Surrogate-model predictions for real and hypothetical materials:

When the (0001) face of SnPt3K2Se6 (space group R-3m) is calculated with ML-r2SCAN+rVV10, the surface energy is 0.26 J/m².

We ran ML-DFT-HSE06 on Mo2YLaN6 (space group C2/c) and found that its predicted band gap is 2.85 eV.

When PdK5 (space group P4/mmm) is calculated with ML-DFT-r2SCAN, the predicted band gap is 0.00 eV.

When PtY2As2 (space group P63mc) is calculated with ML-DFT-r2SCAN, the plasma frequency is 1.67 eV.

We ran ML-r2SCAN+rVV10 with HSE06 band edges on P42/mnm TiO2(110) on P3221 SiO2(10-10), fit 2 and found that its valence offset (film less substrate) is 0.95 eV.

When the (131) surface of Ag4Tb4O8N4H4·2H2O (space group C2/c) (from the bulk band edges) is calculated with ML-DFT-HSE06 (remark: 4f levels left out), the ionization energy is 5.75 eV.

We ran ML-DFT-r2SCAN on the (111) surface of PbCu16Hg7Si8Se24S8 (space group Cm) and found that its surface energy is 0.32 J/m².

We ran ML-DFT-r2SCAN on SnAuTi2 (space group P4/mmm) and found that its plasma frequency is 3.57 eV.

We ran ML-DFT-r2SCAN on WSn16Ca7O32 (space group P1) (remark: without LO-TO splitting) and found that its highest zone-center phonon is 688 cm⁻¹.

We ran ML-DFT-r2SCAN on the (110) face of AuWNb2 (space group P4/nmm) and found that its work function is 4.61 eV.

When NiSm2SrO5 (space group Immm) (temperature: 300 K) is calculated with ML-r2SCAN+U, the isotopically pure lattice thermal conductivity is 2.05 W/(m K).

We ran ML-r2SCAN+rVV10 on a-Te-Ca-S (31 at.% Ca and 15 at.% S, balance Te) (remark: a learned potential made the glass) and found that its formation energy is -0.82 eV/atom.